These calculated values have been blurred a little, so none is exact

compound  space group  system  method  remark  result
GaAs  -  Si_As–Cu_Ga complex  approximate HSE06  Cu_Ga–Si_As can rearrange into a lower defect  Eb (positive means attraction) for EF at the VBM 0.4 eV
wurtzite BeO  -  Li_Be–B_Be complex  approximate HSE06  -  Eb (positive means attraction) for (B_Be–Li_Be)⁻² from B_Be⁻¹ + Li_Be⁻¹ -0.31 eV
ZnO  -  Vac_Zn–Na_Zn complex  approximate HSE06  the host may rearrange around Na_Zn–v_Zn(0); a level of Na_Zn may be missing  Eb (positive means attraction) for (Na_Zn–Vac_Zn)⁰ from Na_Zn⁻¹ + Vac_Zn⁺¹ 1.14 eV
2H-WS2  P63/mmc  Mo on W's site next to a vacancy of W  approximate HSE06  -  Eb (positive means attraction) for neutral defects -0.22 eV
bixbyite In2O3  Ia-3  F on O's site next to a vacancy of O  approximate HSE06  -  Eb (positive means attraction) for EF at the CBM -0.12 eV
molybdenite (MoS2)  P6_3/mmc, No. 194  Vac_S–P_S complex  approximate HSE06  -  Eb (positive means attraction) for (P_S–Vac_S)⁻¹ from P_S⁻¹ + Vac_S⁰ -0.18 eV
hexagonal La2O3  P-3m1  Si on La's site next to a vacancy of O  approximate HSE06  the host may rearrange around Si_La–v_O(-3)  Eb (positive means attraction) for (Si_La–Vac_O)⁻³ from Si_La⁻¹ + Vac_O⁻² 1.19 eV
alpha-quartz SiO2  P3_221, No. 154  Vac_O–C_O complex  approximate HSE06  C_O–v_O(+2) has rearranged away from the named sites; the host may rearrange around C_O–v_O(+2); a lower state of C_O–v_O(+2) may be missing; C_O–v_O(+2) may not be converged  Eb (positive means attraction) for (C_O–Vac_O)⁺² from C_O⁰ + Vac_O⁺² 0.81 eV